Estimated by a model fitted to DFT

{"formula": "LiTaO₃", "sg": "#161", "case": "interstitial antimony diffusion, rhombohedral, 1+ charge state", "xc": "ML-predicted r2SCAN meta-GGA", "migration barrier [eV]": 1.1}
{"formula": "CaF₂", "sg": "#225", "case": "chlorine–vacancy pair moving on the fluorine sublattice, fluorite-type, 1+ charge state", "xc": "surrogate r2SCAN meta-GGA", "migration barrier [eV]": 1.79}
{"formula": "YOF", "sg": "#166", "case": "interstitial arsenic diffusion, rhombohedral, 1+ charge state", "xc": "estimated r2SCAN meta-GGA", "migration barrier [eV]": 1.44}
{"formula": "WSe₂", "sg": "#194", "case": "interstitial gallium diffusion, bulk 2H, 3+ charge state", "xc": "ML-estimated HSE06 hybrid DFT", "migration barrier [eV]": 1.26}
{"formula": "HfO₂", "sg": "#29", "case": "interstitial iron diffusion, polar orthorhombic, 1+ charge state", "xc": "surrogate r2SCAN meta-GGA", "migration barrier [eV]": 2.15}
{"formula": "SiC", "sg": "#216", "case": "interstitial manganese diffusion, 3C, neutral charge state", "xc": "estimated r2SCAN meta-GGA", "migration barrier [eV]": 2.38}
{"formula": "C", "sg": "Fd-3m", "case": "Ti migration by the interstitial mechanism, diamond-cubic, charge +2", "xc": "ML-predicted HSE06 hybrid DFT", "migration barrier [eV]": 2.33}
{"formula": "BAs", "sg": "F-43m", "case": "Ge migration by the interstitial mechanism, zinc-blende, charge 0", "xc": "ML-estimated r2SCAN meta-GGA", "migration barrier [eV]": 1.39}
{"formula": "Sc₂O₃", "sg": "#206", "case": "tungsten–vacancy pair moving on the scandium sublattice, bixbyite, 2- charge state", "xc": "surrogate r2SCAN meta-GGA", "migration barrier [eV]": 3.21}
{"formula": "ZrSiO₄", "sg": "#141", "case": "interstitial sulfur diffusion, zircon-type, neutral charge state", "xc": "surrogate r2SCAN meta-GGA", "migration barrier [eV]": 0.48}
{"formula": "GaAs", "sg": "F-43m", "case": "S migration by the interstitial mechanism, zinc-blende, charge +2", "xc": "ML-predicted r2SCAN meta-GGA", "migration barrier [eV]": 1.35}
{"formula": "ZnSe", "case": "beryllium–vacancy pair moving on the zinc sublattice, 2- charge state", "xc": "surrogate r2SCAN meta-GGA", "migration barrier [eV]": 1.55}
{"formula": "InGaAs2", "sg": "P-4m2", "case": "F migration by the vacancy mechanism, ordered zinc-blende, on As's site, paired with a vacancy of As, charge +3", "xc": "ML-estimated HSE06 hybrid DFT", "migration barrier [eV]": 2.2}
{"formula": "La₂O₃", "sg": "#164", "case": "interstitial gold diffusion, hexagonal, 3+ charge state", "xc": "surrogate HSE06 hybrid DFT", "migration barrier [eV]": 1.67}
{"formula": "Cu₂O", "sg": "#224", "case": "interstitial nitrogen diffusion, cuprite, 1- charge state", "xc": "ML-predicted r2SCAN meta-GGA", "migration barrier [eV]": 0.8}
{"formula": "In2O3", "sg": "Ia-3", "case": "Lu migration by the interstitial mechanism, bixbyite, charge +3", "xc": "surrogate r2SCAN meta-GGA", "migration barrier [eV]": 1.88}
{"formula": "ZnS", "sg": "F-43m", "case": "As migration by the interstitial mechanism, zinc-blende, charge -1", "xc": "estimated r2SCAN meta-GGA", "migration barrier [eV]": 0.89}
{"formula": "Al₂O₃", "sg": "#12", "case": "selenium–vacancy pair moving on the oxygen sublattice, θ-phase, 2+ charge state", "xc": "estimated r2SCAN meta-GGA", "migration barrier [eV]": 2.67}
{"formula": "Ga₂O₃", "sg": "#12", "case": "interstitial molybdenum diffusion, β-phase, 3+ charge state", "xc": "estimated r2SCAN meta-GGA", "migration barrier [eV]": 1.38}
{"formula": "TiO₂", "sg": "#136", "case": "interstitial scandium diffusion, rutile, 3+ charge state", "xc": "ML-predicted HSE06 hybrid DFT", "migration barrier [eV]": 0.63}
{"formula": "SnO₂", "sg": "#136", "case": "interstitial nitrogen diffusion, rutile, 3- charge state", "xc": "estimated HSE06 hybrid DFT", "migration barrier [eV]": 1.47}
{"formula": "GaSb", "case": "interstitial lutetium diffusion, 1+ charge state", "xc": "surrogate r2SCAN meta-GGA", "migration barrier [eV]": 1.33}
{"formula": "Si", "sg": "Fd-3m", "case": "Cd migration by the vacancy mechanism, diamond-cubic, on Si's site, paired with a vacancy of Si, charge +1", "xc": "estimated r2SCAN meta-GGA", "migration barrier [eV]": 1.4}
{"formula": "NiSi₂", "sg": "#225", "case": "magnesium–vacancy pair moving on the silicon sublattice, fluorite-type", "xc": "ML-estimated r2SCAN meta-GGA", "migration barrier [eV]": 2.08}